Properties predicted by machine learning (not simulated directly)

We ran ML-HSE06 on a learned potential's paths on Te hopping between interstitial positions in ordered Mg0.25Zn0.25Cd0.25Hg0.25Te (space group P-1, No. 2) (path: the easiest) and found that its migration barrier is 0.27 eV.
When S migration by the vacancy mechanism in V3Ag15Bi2Se3S6 (space group P-1) (charge: -2, path: the easiest) is calculated with ML-HSE06 on a learned potential's paths, the migration barrier is 1.28 eV.
When In diffusion via vacancies in indium (In) (space group P6_3/mmc, No. 194) (path: the easiest) is calculated with ML-r²SCAN on a learned potential's paths, the migration barrier is 0.13 eV.
When V migration by the vacancy mechanism in Rb2VCl4F2 (space group C2/m) (charge: 1, path: the easiest) is calculated with ML-r²SCAN+U on a learned potential's paths, the migration barrier is 1.36 eV.
When Ge hopping between interstitial positions in GeTaN3 (space group P2_1/m, No. 11) (ion charge: 2, path: the easiest) is calculated with ML-r²SCAN on a learned potential's paths, the migration barrier is 1.14 eV.
When Sr diffusion via vacancies in distrontium cuprate (Sr2CuO3) (space group Immm, No. 71) (ion charge: 2, path: the easiest) is calculated with ML-HSE06 on a learned potential's paths, the migration barrier is 1.38 eV.
When O diffusion via vacancies in ordered Hf0.25Zr0.75O2 (space group P1, No. 1) (ion charge: -2, path: the easiest) is calculated with ML-r²SCAN on a learned potential's paths, the migration barrier is 0.65 eV.
We ran ML-r²SCAN on a learned potential's paths on Pt hopping between interstitial positions in CePt5 (space group P6/mmm, No. 191) (path: the easiest) and found that its migration barrier is 1.23 eV.
When Sc diffusion via vacancies in Th2ScCPO2 (space group R3m, No. 160) (ion charge: 1, path: the easiest) is calculated with ML-HSE06 on a learned potential's paths, the migration barrier is 2.25 eV.
When B diffusion via vacancies in CrCo2B2 (space group I4/mmm, No. 139) (path: the easiest) is calculated with ML-r²SCAN on a learned potential's paths, the migration barrier is 1.90 eV.
When Au hopping between interstitial positions in cuprite-type gold(I) oxide (ion charge: 1, path: the easiest) is calculated with ML-r²SCAN on a learned potential's paths, the migration barrier is 0.27 eV.
We ran ML-r²SCAN on a learned potential's paths on S diffusion via vacancies in Ba4TaCuAgRhS12 (space group P-62m, No. 189) (path: the easiest) and found that its migration barrier is 0.81 eV.
When Si hopping between interstitial positions in yttrium monosilicide (YSi) (space group Cmcm, No. 63) (path: the easiest) is calculated with ML-r²SCAN on a learned potential's paths, the migration barrier is 0.88 eV.
We ran ML-r²SCAN on a learned potential's paths on Ni migration by the interstitial mechanism in Ca3Ni8Zr (space group R-3m) (path: the easiest) and found that its migration barrier is 0.48 eV.
We ran ML-r²SCAN on a learned potential's paths on Sc migration by the vacancy mechanism in Ho3ScO6 (space group P-1) (charge: 2, path: the easiest) and found that its migration barrier is 2.48 eV.
When O migration by the vacancy mechanism in VON (space group P21/c) (charge: -2, path: the easiest) is calculated with ML-HSE06 on a learned potential's paths, the migration barrier is 0.99 eV.